Nd2Gd4Mg3Ir6 in Amm2 / ML-r2SCAN / elastic constant (C44): 35 GPa
LuSnNiP2 in I-4m2 / ML-r2SCAN / elastic constant (C44): 28 GPa
ThRhAl in P-62m / ML-r2SCAN / elastic constant (C44): 52 GPa
LiNdP4O8 in Pnma / ML-r2SCAN / elastic constant (C44): 26 GPa